compound  method  unrelaxed work of adhesion [J m⁻²]
Tl(0001)–single-layer SnS2 interface  ML-r2SCAN+rVV10  0.61